Properties predicted by machine learning for possibly hypothetical materials

formula	symmetry	functional	remark	result
glassy Al–B–O (26.4 at.% Al, 13.6 at.% B and 60 at.% O)	-	ML-r²SCAN with HSE06's shift	a learned potential made the glass; this method failed a lab check	estimated Tauc gap 6.30 eV
I4/mmm Bi2O2Se(103) on Pnma YScO3(001)	-	ML-r²SCAN+rVV10 with HSE06 band edges	-	valence offset (film less substrate) 1.44 eV
Ho3Mg14Zn4CrNi12	P4mm	ML-DFT-r2SCAN	-	energy of formation -0.19 eV per atom
Cs3Li6SmO6 (cesium lithium samarium oxide)	Ia-3	ML-r²SCANh	without LO-TO splitting	top optical phonon 656 cm⁻¹